ML estimates for possibly hypothetical materials (not calculations):

## AgYTeS in P21, (101) surface
ML-r2SCAN+rVV10 results
ionization potential: 5.37 eV

## monolayer ZrSe2 on Fe(110)
ML-r2SCAN+rVV10 results
unrelaxed work of separation: 1.62 J/m²

## InSrSiN3 in Pna21
ML-r2SCAN results
energy of formation: -0.91 eV per atom

## Au4V in I4/m
ML-r2SCAN results
bulk modulus: 149 GPa

## BiTiN in P4/nmm, (001) surface
ML-r2SCAN results
work function: 4.30 eV

## face-centered cubic aluminum(111) on rubidium antimonide (10-10) [P63/mmc], coincidence cell 2
ML-r2SCAN+rVV10 results
remark: this method failed a lab check
work of separation: 0.47 J/m²

## Ga0.8125In0.1875As/Mg0.0625Zn0.9375Se heterostructure on GaAs(110)
ML-HSE06 with spin–orbit coupling results
remark: this method failed a lab check
electron barrier from the first layer into the second: 0.23 eV

## tetragonal Ga2AsP(100) [zincblende (110)] covered by tetragonal InGaSb2(001) [zincblende (100)]
ML-r2SCAN+rVV10 with HSE06 band edges results
valence offset (film less substrate): 0.61 eV